Estimated by a model fitted to DFT

ML-estimated r2SCAN+rVV10 predicts that pentatitanium trisilicide (0001) on top of hexagonal carbon(0001) has a separation work of 1.5 J/m².
ML-estimated r2SCAN+rVV10 predicts that Hf₅Ge₃(101̄0) on top of cubic niobium nitride (100) has a separation work of 3.4 J/m².
ML-estimated r2SCAN+rVV10 predicts that Bi₄Se₃(0001) on top of molybdenum monoboride (001) has a separation work of 1.3 J/m².
ML-estimated r2SCAN+rVV10 predicts that lanthanum oxyselenide (0001) on top of manganese sulfide (100) has a separation work of 1.1 J/m².
ML-estimated r2SCAN+rVV10 gives the iridium(001)/α-MoB-structured molybdenum monoboride (112) interface (remark: this method has passed no lab check, and failed one on pairs that react) an ideal work of separation (W_sep) of 5.3 J/m².
ML-estimated r2SCAN+rVV10 predicts that Rh(001) on TaB(101) (CrB structure) (remark: this method has passed no lab check, and failed one on pairs that react) has an ideal work of separation (W_sep) of 5.2 J/m².
ML-estimated r2SCAN+rVV10 gives copper(II) sulfide (0001) on top of aluminum carbide (0001) (remark: this method failed a lab check: work of separation) a separation work of 1.1 J/m².
ML-estimated r2SCAN+rVV10 predicts that PaAs(100) on top of cubic tantalum nitride (100) has a separation work of 1.8 J/m².
ML-estimated r2SCAN+rVV10 predicts that tantalum diboride (0001) on top of Mn₂Au(110) has a separation work of 4 J/m².
ML-estimated r2SCAN+rVV10 gives Ti₅Si₄(100) on top of zirconium silicate (100) (remark: this method failed a lab check: work of separation) a separation work of 1.6 J/m².
ML-estimated r2SCAN+rVV10 predicts that bismuth iridate (111) on top of Bi₃Se₄(0001) has a separation work of 1.3 J/m².
ML-estimated r2SCAN+rVV10 gives Fm-3m MgO(100) on Fm-3m CrN(100) a separation work of 3.1 J/m².
ML-estimated r2SCAN+rVV10 predicts that LaRu₂(111) on top of Co₂MnGa(100) has a separation work of 3.3 J/m².
ML-estimated r2SCAN+rVV10 gives chromium triiodide (0001) on top of KYS₂(0001) a separation work of 0.3 J/m².
ML-estimated r2SCAN+rVV10 gives gold(110) on top of tetragonal molybdenum dioxide (001) a separation work of 1.5 J/m².
ML-estimated r2SCAN+rVV10 gives the AgMg(110)/orthorhombic perovskite-structured strontium stannate (001) interface (remark: this method failed a lab check: a work of adhesion's change between two substrates) an ideal work of separation (W_sep) of 2 J/m².
ML-estimated r2SCAN+rVV10 predicts that Hf₂N₂S(0001) on top of SrBiO₃(011) has a separation work of 1.2 J/m².
ML-estimated r2SCAN+rVV10 predicts that ScNiBi(110) on top of cuprous oxide (110) has a separation work of 2.3 J/m².
ML-estimated r2SCAN+rVV10 gives the beryllium(0001)/scheelite-structured hafnium germanate (001) interface (remark: this method failed a lab check: a work of adhesion's change between two substrates) an ideal work of separation (W_sep) of 1.3 J/m².
ML-estimated r2SCAN+rVV10 predicts that niobium digermanide (0001) on top of thallium bismuth sulfide (0001) (remark: this method failed a lab check: work of separation) has a separation work of 0.6 J/m².
ML-estimated r2SCAN+rVV10 predicts that P63/mmc Hf(10-11) on I-42d CuAlS2(101) (remark: this method failed a lab check: work of separation) has a separation work of 2.3 J/m².
ML-estimated r2SCAN+rVV10 gives molybdenum(110) on top of ZrRu(100) a separation work of 5 J/m².
ML-estimated r2SCAN+rVV10 gives terbium(0001) on top of sodium selenide (111) (remark: this method failed a lab check: work of separation) a separation work of 0.6 J/m².
ML-estimated r2SCAN+rVV10 predicts that the chromium(110)/Si-terminated W5Si3-structured pentatungsten trisilicide (110) interface (remark: this method has passed no lab check, and failed one on pairs that react) has an ideal work of separation (W_sep) of 3.6 J/m².